Properties predicted by machine learning for real and hypothetical materials

Crystal	Symmetry	Functional	Shear modulus μ [GPa]
trigonal InYP2Se6	P312	ML-r2SCAN+rVV10	11.4
tetragonal Zn17Cd	P-4m2	ML-r2SCAN+rVV10	33.0
Ba2CaCuO6	Fm-3m	ML-r2SCAN+U	50
monoclinic Ho4Fe3AgAs4	Pm	ML-r2SCAN meta-GGA	52
monoclinic K2Lu2AlSeBrO8	Cm	ML-r2SCAN meta-GGA	41.8
tetragonal HoCuMg3	I4mm	ML-r2SCAN meta-GGA	22.6
rhombohedral Sr8As5H	R-3	ML-r2SCAN+rVV10	20.9
orthorhombic Ca2PbSe4	Pnma	ML-r2SCAN+rVV10	14.2
tetragonal BaAu2MgGe	P4/nmm	ML-r2SCAN meta-GGA	22.7
MnC4N4H20Sn2	C2/c	ML-r2SCAN+rVV10	5.6
monoclinic Ca6V11TcO36	Cm	ML-r2SCAN meta-GGA	32.5
monoclinic OsP12	Pc	ML-r2SCAN meta-GGA	78
monoclinic Mg2Zn3Ag10B10S15O10	C2/c	ML-r2SCAN meta-GGA	20.1
triclinic GdBi16ScAs6S18	P1	ML-r2SCAN+rVV10	18.8
monoclinic CaY2PtSe6	P21/c	ML-r2SCAN meta-GGA	27.3
rhombohedral Co3GeAlSi3	R3	ML-r2SCAN meta-GGA	119
cubic Sr6TiPtSe	Im-3m	ML-r2SCAN+rVV10	15.0
trigonal NbAu6W2	P-3m1	ML-r2SCAN meta-GGA	41.5
monoclinic AgBi6S9	C2/m	ML-r2SCAN+rVV10	15.7
trigonal Co6MoPt8Rh16	P3m1	ML-r2SCAN meta-GGA	118
orthorhombic Hf6Be3Nb3V5Ge7	P2221	ML-r2SCAN meta-GGA	106
monoclinic Sr3TiO5	P2/m	ML-r2SCAN+U	50
tetragonal Zr2Al	I4/mcm	ML-r2SCAN meta-GGA	48.0
rhombohedral P3Te2O12	R-3	ML-r2SCAN meta-GGA	29.4